Output of a DFT surrogate.

[ML-r2SCAN+rVV10] tetragonal titanium trialuminide (101)/orthorhombic magnesium heptaboride (001) (remark: this method failed a lab check): work of separation = 3.07 J/m²
[ML-r2SCAN+rVV10] cubic calcium sulfide (100)/orthorhombic AlGaN2(010) [wurtzite (10-10)] (remark: this method failed a lab check): work of separation = 0.84 J/m²
[ML-r2SCAN+rVV10] cubic MgAu(100)/hexagonal Hf5Al3N(10-11) (remark: this method failed a lab check): work of separation = 3.08 J/m²
[ML-r2SCAN+rVV10] Fd-3m La2Zr2O7(110) on R-3c Ba3W2O9(11-23) (remark: this method failed a lab check): work of separation = 0.82 J/m²
[ML-r2SCAN+rVV10] cubic cadmium fluoride (111)/orthorhombic strontium zinc oxide (100), fit 2 (remark: this method failed a lab check): work of separation = 0.89 J/m²
[ML-r2SCAN+rVV10] orthorhombic YCuS2(100)/orthorhombic La3TaO7(110) (remark: this method failed a lab check): work of separation = 1.22 J/m²
[ML-r2SCAN+rVV10] tetragonal AlInAs2(100) [zincblende (110)]/spinel magnesium scandium sulfide (100) (remark: this method failed a lab check): work of separation = 1.10 J/m²
[ML-r2SCAN+rVV10] B2 TiRe(110)/tetragonal lead titanate (100) (remark: this method failed a lab check): work of separation = 2.49 J/m²
[ML-r2SCAN+rVV10] cubic barium sulfide (100)/rhombohedral indium fluoride (10-11) (remark: this method failed a lab check): work of separation = 1.02 J/m²
[ML-r2SCAN+rVV10] cubic scandium monoselenide (100)/β-PbF2(111) (remark: this method failed a lab check): work of separation = 1.07 J/m²
[ML-r2SCAN+rVV10] trigonal BaMg2P2(0001)/trigonal aluminum phosphate (10-10) (remark: this method failed a lab check): work of separation = 0.76 J/m²
[ML-r2SCAN+rVV10] rhombohedral strontium cyanamide (11-20)/trigonal Sb2Te(0001) (remark: this method failed a lab check): work of separation = 0.34 J/m²
[ML-r2SCAN+rVV10] P-421m BaSe3(100) on I4/mmm MoSi2(101), fit 3 (remark: this method failed a lab check): work of separation = 1.53 J/m²
[ML-r2SCAN+rVV10] rock-salt lithium fluoride (100)/orthorhombic silver metasilicate (010) (remark: this method failed a lab check): work of separation = 0.54 J/m²
[ML-r2SCAN+rVV10] hcp osmium(10-11)/orthorhombic AlGaN2(100) [wurtzite (11-20)], fit 4 (remark: this method failed a lab check): work of separation = 2.97 J/m²
[ML-r2SCAN+rVV10] orthorhombic dimolybdenum carbide (010)/hexagonal InGaO3(0001) (remark: this method failed a lab check): work of separation = 2.56 J/m²
[ML-r2SCAN+rVV10] tetragonal niobium phosphide (001)/cubic SiGe(110) (remark: this method failed a lab check): work of separation = 3.52 J/m²
[ML-r2SCAN+rVV10] hexagonal molybdenum diselenide (0001)/tetragonal Hg2GeSe4(001) (remark: this method failed a lab check): work of separation = 0.33 J/m²
[ML-r2SCAN+rVV10] cubic zirconia(110)/chalcopyrite silver indium telluride (110) (remark: this method failed a lab check): work of separation = 0.66 J/m²
[ML-r2SCAN+rVV10] monoclinic bismuth oxide (010)/cubic magnesium stannide (111) (remark: this method failed a lab check): work of separation = 1.00 J/m²
[ML-r2SCAN+rVV10] tetragonal tin(100)/cubic magnesium aluminate (110) (remark: this method failed a lab check): work of separation = 0.69 J/m²
[ML-r2SCAN+rVV10] orthorhombic trinickel boride (011)/tetragonal AgYTe2(001) (remark: this method failed a lab check): work of separation = 1.96 J/m²
[ML-r2SCAN+rVV10] cubic calcium selenide (100)/cubic strontium oxide (100) (remark: this method failed a lab check): work of separation = 0.50 J/m²
[ML-r2SCAN+rVV10] B2 YAg(100)/perovskite Ti3AlC(110) (remark: this method failed a lab check): work of separation = 3.22 J/m²